Calculated results with some random noise added

Calculations on Ru(i) [+4] in ZrO2 (monoclinic, unpaired electrons: 2) with approximate r2SCAN yield a diffusion barrier (along [1 0 1]) of 3.08 eV.
Calculations on Fe interstitial carrying total charge +1 in Al2O3 (θ-phase, unpaired electrons: 3) with approximate r2SCAN yield a rate-limiting migration barrier (along [0 1 0]) of 0.37 eV.
Calculations on Zn interstitial, q = 0 in MgO (rock-salt) with approximate r2SCAN yield an energy barrier for diffusion (excluding formation) (in all three dimensions) of 0.58 eV.
Calculations on He_i with charge 0 in ZnS (zinc-blende) with approximate r2SCAN yield a migration enthalpy (in all three dimensions) of 0.77 eV.